Estimated by a model fitted to DFT

P-3m1 Co₂AlSi₂ (11-20) covered by P6₃/mmc Ta₂AlC (0001) was studied in surrogate r2SCAN+rVV10, where its ideal work of separation equals 4.64 J/m^2.